Estimated by a model fitted to DFT

[surrogate r2SCAN+rVV10] spinel-type MgAl2O4(001) covered by Ce(001) (remark: this method failed a lab check: a work of adhesion's change between two substrates): work of separation = 1.03 J/m²
[surrogate r2SCAN+rVV10] rhombohedral MgAl2Se4(0001) with an orthorhombic Ca3GeO(121) overlayer: work of separation = 0.47 J/m²